Approximate values from a learned model.

ML-r²SCAN run on TiAgAl2 (space group P4/mmm) finished: electronic DOS g(E_F) = 0.464 per eV per atom